Learned estimates of DFT results for known or invented materials.

a-In–Zn–Sn–O (17.5 at.% In, 13.4 at.% Zn, 9.8 at.% Sn and 59.3 at.% O) | ML-r2SCAN+rVV10 (remark: a learned potential made the glass) | Young's modulus of elasticity 109 GPa
K3Sn2SbF12 (space group Pna21) | ML-r²SCAN | ε(0) 10.4
R-3m CdCN2(11-20) on P63/mmc AgCoO2(0001) | ML-r2SCAN+rVV10 with HSE06 band edges | valence band offset ΔE$_v$ (positive if lower in AgCoO$_2$) -0.45 eV
SrGa$_2$As$_2$ (space group P2/m), carbon on the arsenic site (C$_\text{As}$) | ML-r2SCAN with HSE06 band edges (remark: further charges may be stable) | (0/1-) level relative to the valence band maximum 0.00 eV
La$_5$TiRh$_4$ (space group I4/m) | ML-r²SCAN | shear modulus G 17.5 GPa
interface of Ba$_{0.5}$Sr$_{0.5}$TiO$_3$ with BaSnO$_3$, coherently strained to (001)-oriented KTaO$_3$ | an ML model of a dielectric-dependent hybrid with spin–orbit coupling (remark: this method failed a lab check) | conduction band offset ΔE$_c$ (positive if lower in Ba$_{0.5}$Sr$_{0.5}$TiO$_3$) -0.42 eV
Cu$_6$Si (space group C2/m), (20$\bar{1}$) facet | ML-r²SCAN | work function φ 4.67 eV
two-layer As$_2$SO$_6$ | ML-r2SCAN+rVV10 (remark: this method failed a lab check) | energy per unit area required to separate the layers 0.315 J m-2
TlPrS$_2$ (space group R$\bar{3}$m) | ML-r2SCAN+rVV10 | bulk modulus K 47.8 GPa
bilayer CrSe | ML-r2SCAN+rVV10 (remark: this method failed a lab check) | energy per unit area required to separate the layers 0.410 J m-2
interface of Zn$_{0.375}$Mg$_{0.625}$S$_{0.5}$Te$_{0.5}$ with GaPSb (Sb content 75%), coherently strained to (110)-oriented InP | ML-HSE06 with spin–orbit coupling (remark: this method failed a lab check) | conduction band offset ΔE$_c$ (positive if lower in Zn$_{0.375}$Mg$_{0.625}$S$_{0.5}$Te$_{0.5}$) -0.28 eV
Zr3V4 (space group R-3) | ML-r²SCAN | electrical resistivity at 300 K 195 μΩ-cm
K$_2$S(111) on AgGaS$_2$(110) | ML-r2SCAN+rVV10 (remark: this method failed a lab check) | work per unit area to separate the interface into two free surfaces 0.33 J m-2
Mg8GeSi3O16 (space group P-4m2), neutral O vacancy, O-rich | ML-r²SCAN | E$_f$ 5.12 eV
CaTiFe metallic glass (atomic ratio Ca:Ti:Fe = 75:15:10) | ML-r²SCAN (remark: a learned potential made the glass; the modulus is about 15% above a fully relaxed glass's) | Young's modulus of elasticity 20.2 GPa
Hf$_5$B$_3$ (space group I4/mcm) | ML-r²SCAN | electrical resistivity at 300 K 85 μΩ-cm